Values estimated by a neural network.

1. yttrium aluminum carbide Y₂Al₂C₃ [No. 166]: ML-HSE06 hybrid DFT predicted energy gap 0.4 eV